Within ML-r2SCAN with HSE06 band edges, a MnCoSi/Ge(110) Schottky junction (remark: this method failed a lab check) is found to have an n-SBH of 0.5 eV.

TiRh3 on Si(111), with segregated As was studied in ML-r2SCAN with HSE06 band edges (remark: this method failed a lab check), where its n-SBH equals 0.6 eV.

Within ML-r2SCAN with HSE06 band edges, a Pd5B2/H-terminated diamond(111) Schottky junction (remark: this method failed a lab check) is found to have an n-SBH of 4.7 eV.

Within ML-r2SCAN with HSE06 band edges, a ScCo2/diamond(001) Schottky junction (remark: this method failed a lab check) is found to have an n-SBH of 3.9 eV.

a V3Ge/Ga2AsSb(001) Schottky junction was studied in ML-r2SCAN with HSE06 band edges (remark: this method failed a lab check), where its n-SBH equals 0.2 eV.

Within ML-r2SCAN with HSE06 band edges, TiCu on Ge(001) (remark: this method failed a lab check) is found to have an n-SBH of 0.4 eV.

Within ML-r2SCAN with HSE06 band edges, a NbCrN/diamond(110) Schottky junction (remark: this method failed a lab check) is found to have an n-SBH of 4.3 eV.

Within ML-r2SCAN with HSE06 band edges, a Cr3Ge/AlGaSb2(110) Schottky junction (remark: this method failed a lab check) is found to have an n-SBH of 0.4 eV.

a NbPtSi/Cd2SeTe(001) Schottky junction was studied in ML-r2SCAN with HSE06 band edges (remark: this method failed a lab check), where its n-SBH equals 0.1 eV.

a LaPb3/ZnO(0001) Schottky junction was studied in ML-r2SCAN with HSE06 band edges (remark: this method failed a lab check), where its n-SBH equals -0.5 eV.

Within ML-r2SCAN with HSE06 band edges, NbB on GaN(10-10) (remark: this method failed a lab check) is found to have an n-SBH of 0.9 eV.

a TaPd2/Si(110) Schottky junction was studied in ML-r2SCAN with HSE06 band edges (remark: this method failed a lab check), where its n-SBH equals 0.6 eV.

a Ni5Ga3/diamond(111) Schottky junction was studied in ML-r2SCAN with HSE06 band edges (remark: this method failed a lab check), where its n-SBH equals 4.3 eV.

Within ML-r2SCAN with HSE06 band edges, a TiC/diamond(111) Schottky junction (remark: this method failed a lab check) is found to have an n-SBH of 4.3 eV.

Within ML-r2SCAN with HSE06 band edges, an YIn3/β-Ga2O3(001) Schottky junction (remark: this method failed a lab check) is found to have an n-SBH of 0.0 eV.

Within ML-r2SCAN with HSE06 band edges, a ScAg4/InP(110) Schottky junction (remark: this method failed a lab check) is found to have an n-SBH of 0.1 eV.

a VNi2/Si(001) Schottky junction, with S segregated at the interface was studied in ML-r2SCAN with HSE06 band edges (remark: this method failed a lab check), where its n-SBH equals 0.5 eV.

Au2Ga on InAlAs2(001) was studied in ML-r2SCAN with HSE06 band edges (remark: this method failed a lab check), where its n-SBH equals 0.7 eV.

Within ML-r2SCAN with HSE06 band edges, an In/GaSb(001) Schottky junction (remark: this method failed a lab check) is found to have an n-SBH of 0.5 eV.

a PtSn2/H-terminated diamond(110) Schottky junction was studied in ML-r2SCAN with HSE06 band edges (remark: this method failed a lab check), where its n-SBH equals 4.9 eV.

Within ML-r2SCAN with HSE06 band edges, a TiRu/c-BN(001) Schottky junction (remark: this method failed a lab check) is found to have an n-SBH of 3.3 eV.

Within ML-r2SCAN with HSE06 band edges, ZrGa2 on ZnO(000-1) (remark: this method failed a lab check) is found to have an n-SBH of 0.1 eV.

ScIr on BAs(001) was studied in ML-r2SCAN with HSE06 band edges (remark: this method failed a lab check), where its n-SBH equals 1.1 eV.

Within ML-r2SCAN with HSE06 band edges, a TiNi3/AlAs(110) Schottky junction (remark: this method failed a lab check) is found to have an n-SBH of 0.8 eV.